Machine-learning estimates, not calculations

3C-SiC, Sn on the Si sublattice in the first coordination shell of S substituting for C; surrogate HSE06; binding energy of the pair in charge state +1: -0.14 eV
bixbyite In2O3, niobium at an indium site paired with an extra, interstitial beryllium atom; surrogate HSE06; pair binding energy at total charge +4: -1.29 eV
monoclinic ZrO2 [P21/c], nearest-neighbor pair of a Zr vacancy and a Sn_Zr substitution; estimated HSE06 (remark: shallow levels aren't counted); depth of the -1/-2 level below the CBM: 3.21 eV
wurtzite AlN [P63mc], Li_Al substitutional defect next to a single Na atom replacing Al; ML-HSE06 (remark: shallow levels aren't counted); ε(-2/-3) − E_V: 2.31 eV
germanium, bismuth substituting for germanium paired with oxygen at a germanium site; ML-estimated HSE06; pair binding energy at total charge 0: 1.42 eV
wurtzite GaN, Fe_Ga-Ga_N complex; ML-estimated HSE06; binding energy of the +4 complex: 1.45 eV
α-quartz SiO2 [P3221], Zn_Si-Cu_i pair; ML-predicted HSE06 (remark: shallow levels aren't counted); +1/0 ionization level above the VBM: 2.25 eV
HfO2, Br on the O site paired with a O vacancy in the +3 charge state, monoclinic; ML-estimated r2SCAN; kinetic barrier to long-range diffusion: 2.34 eV
wurtzite ZnO [P63mc], interstitial Zn beside As at a Zn site; ML-predicted HSE06 (remark: shallow levels aren't counted); transition level above valence band (+5/+3): 0.43 eV
alpha-Al2O3 [R-3c], first-neighbour pair formed by one Na atom in place of a host Al atom and interstitial Cu; estimated HSE06; neutral binding energy: 9.99 eV
Si, vanadium interstitial defect adjacent to substitutional germanium; estimated HSE; binding energy (positive if they attract) (Ge_Si(0) + vanadium_i(+1) → Ge_Si–vanadium_i(+1)): 0.06 eV
tungstenite (WS2) [P63/mmc], one Se atom in place of a host S atom next to an interstitial Cu atom; estimated HSE06 (remark: shallow levels aren't counted); E(+1/0) − E_VBM: 1.25 eV
HfZrO4 [Pc], single Be interstitial with the Si_Hf substitutional defect as its nearest neighbour, an ordered alloy; ML-estimated HSE06; equilibrium binding energy at the conduction band's bottom: -0.19 eV
rutile GeO2, beryllium substituting for germanium next to substitutional copper on the germanium sublattice; surrogate HSE06 (remark: shallow levels aren't counted); +1/0 level below the conduction band minimum: 3.49 eV
bixbyite Y2O3, S_O-H_i pair; surrogate HSE06; binding energy (positive if they attract) (S_O(+4) + H_i(+1) → S_O–H_i(+5)): -0.92 eV
hexagonal La2O3, Se occupying one O site adjacent to the N-on-O substitution; ML-predicted HSE06; binding energy (attraction positive) for N_O(+3) + Se_O(+2) → N_O–Se_O(+5): 1.12 eV